## monolayer h-BN on Nb2CS2
ML-r2SCAN+rVV10 results
energy per unit area to separate the interface into unrelaxed slabs: 0.30 J/m²